Properties predicted by machine learning

- Cu3Si (P63cm): ML-DFT-r2SCAN estimated energy gap 0.00 eV